Surrogate-model predictions

ML-estimated r2SCAN+rVV10 predicts that the rock salt-type SrO (110)–Al (001) interface (remark: this method failed a lab check: a work of adhesion's change between two substrates) has a work of separation W_sep of 1.6 J/m2.
ML-estimated r2SCAN+rVV10 predicts that MgAu (111) deposited on Mo (110) has a work of separation W_sep of 2.97 J/m2.
ML-estimated r2SCAN+rVV10 predicts that Sr (10-10) deposited on PdGe (101) has a work of separation W_sep of 2.17 J/m2.
ML-estimated r2SCAN+rVV10 gives CoAl (100) deposited on TiAl (110) a work of separation W_sep of 6.61 J/m2.